Learned estimates of DFT results for materials that may not exist (not calculations).

Compound	Space group	System	Theory	Remark	Result
(02-21)-oriented ScHf4Zr3N8 surface	No. 166	-	ML-r2SCAN+rVV10	-	surface energy per unit area 2.29 J/m²
AgMnCr4Te8	F-43m	-	ML-r²SCAN	without LO-TO splitting	highest Γ-point phonon frequency 238 cm-1
Sr2Be4HgAs2O12	No. 2	at 300 K	ML-r²SCAN	-	isotope-pure lattice thermal conductivity (LTC) 2.86 W/m-K
Sr2MnWO6	No. 14	-	ML-HSE06	-	estimated VBM–CBM gap 3.04 eV
film of Ru (0001) on CaCO3 (10−14)	-	-	ML-r2SCAN+rVV10 with HSE06 band edges	-	n-type Schottky barrier 3.59 eV
monolayer SnSe on Ga(010)	-	-	ML-r2SCAN+rVV10	-	work of adhesion W_adh for rigid separation 1.05 J/m²
CaAlBS4	No. 40	-	ML-r2SCAN+rVV10	-	average LTC at room temperature excluding isotope scattering, from r2SCAN Boltzmann transport calculations 2.71 W/m-K
AgAlTe2 (110) deposited on PbS (100)	-	-	ML-r2SCAN+rVV10	this method failed a lab check	work of interfacial separation 0.45 J/m²
amorphous As40Sb60	-	-	ML-HSE06	a learned potential made the glass	estimated band gap excluding tail states 1.27 eV
Al (100) contact on ScPdSb (100)	-	-	ML-r2SCAN+rVV10 with HSE06 band edges	this method failed a lab check	n-type Schottky barrier 0.43 eV
Sr0.5Pb0.5HfO3–NaSbO3 heterointerface on a (001) Ba0.5Ca0.5Zr0.5Hf0.5O3 substrate	-	-	an ML model of a dielectric-dependent hybrid+SOC	this method failed a lab check	barrier height for electrons going from Sr0.5Pb0.5HfO3 to NaSbO3 -2.88 eV
amorphous Se0.41Te0.33Sc0.19Ga0.07	-	-	ML-r2SCAN+D3	a learned potential made the glass	E_form -0.53 eV/atom
Pd alloyed with Ir (T = 800 K)	-	-	ML-r²SCAN	-	free energy of grain boundary segregation -0.13 eV
film of Ti (0001) on TiO2-terminated SrTiO3 (001)	-	-	ML-r2SCAN+rVV10 with HSE06 band edges	-	n-type Schottky barrier -0.01 eV
In2SnGeF6	Fm-3m	(311) surface	ML-r²SCAN	-	ionization energy 5.44 eV
(012)-oriented Ba3Ge2Pd4O9 surface	No. 2	-	ML-r²SCAN	-	surface energy per unit area 0.72 J/m²
ZnSO3	No. 62	at 300 K	ML-r²SCAN	-	isotope-pure lattice thermal conductivity (LTC) 1.93 W/m-K
RbCu2MoSe4	No. 40	-	ML-r²SCAN	-	estimated VBM–CBM gap 0.00 eV
(201)-oriented Tl5Pt2Ge surface	No. 55	-	ML-r²SCAN	-	WF 3.81 eV
film of amorphous TaO1.82N0.45 on Ga2AsP	-	-	ML-r2SCAN with hybrid band edges	a learned potential made the glass; this method failed a lab check	barrier height for electrons going from Ga2AsP to Ta1O1.82N0.45 0.43 eV
CuBr (110) deposited on MgO (100)	-	-	ML-r2SCAN+rVV10	this method failed a lab check	work of interfacial separation 0.28 J/m²
NaAgTa2O6	No. 12	-	ML-r2SCAN+D4	-	bulk modulus 82 GPa
BaSi2O5	No. 15	-	ML-r²SCAN	-	static k value 8.0
SrPtGe	No. 198	single Ge ↔ Pt site swap, charge: 0	ML-r²SCAN	-	ΔE for site exchange of a nearby atom pair 2.03 eV